Properties predicted by machine learning.

zinc germanium arsenide (ZnGeAs₂) (I-42d, #122), (0 0 1)-oriented surface, from the bulk band edges by ML-HSE06 hybrid DFT -> ionisation energy 5.28 eV
(1 0 0) Sr₃SI₃Br surface (P2₁/m, #11), from the bulk band edges by ML-r2SCAN+rVV10 -> ionisation energy 6.24 eV
(2-1-13) Y₆SeO₁₂ surface (R-3, #148), from the bulk band edges by ML-r2SCAN meta-GGA -> ionisation energy 6.30 eV
(0001) Sr₃Cu₂Cd₂P₄ surface (P-3m1, #164), from the bulk band edges by ML-HSE06 hybrid DFT -> ionisation energy 3.52 eV
Zn4BeTe5 (I-4), (210) surface, from the bulk band edges by ML-r2SCAN+rVV10 -> ionisation energy 5.37 eV
(0 0 1) BaCaNb₄O₁₂ surface (P4/mmm, #123), from the bulk band edges by ML-r2SCAN meta-GGA -> ionisation energy 5.75 eV
Ba2LaAg5Te6 (C2/m), (111) surface, from the bulk band edges by ML-r2SCAN meta-GGA -> ionisation energy 4.62 eV
(0 0 1) Li₃Nb₂Sb₄N₃O₁₂ surface (Cmcm, #63), from the bulk band edges by ML-r2SCAN meta-GGA -> ionisation energy 6.12 eV
(1 0 0) CaSbF₅ surface (Pbcm, #57), from the bulk band edges by ML-HSE06 hybrid DFT -> ionisation energy 8.13 eV
Gd2TiVN5 (Cmc21), (010) surface, from the bulk band edges by ML-r2SCAN meta-GGA -> ionisation energy 5.41 eV
(1 0 0) In₂SeS₂ surface (I4₁md, #109), from the bulk band edges by ML-r2SCAN+rVV10 -> ionisation energy 6.02 eV
(0 0 1) Ca₂ScAlO₅ surface (Pnma, #62), from the bulk band edges by ML-HSE06 hybrid DFT -> ionisation energy 6.74 eV